Formula & Symmetry & Case & Method & Formation energy [eV] \\
\hline
Cr$_{7}$ReN$_{16}$ & P$\bar{6}$m2, No. 187 & neutral N vacancy (V$_\text{N}$), N-rich & ML-r²SCAN & 0.81 \\
VCrGaC & P$\bar{3}$m1, No. 164 & neutral C vacancy (Vac$_\text{C}$), C-rich & ML-r²SCAN & 1.59 \\